Output of a DFT surrogate for real and hypothetical materials (not simulated directly).

[ML-DFT (r2SCAN)] Sn15GeS32 [R-3m], (10-14) surface: ionization energy = 5.93 eV
[ML-DFT (r2SCAN)] Cu2B2Se3S [Pmn21], (101) surface: ionization energy = 5.00 eV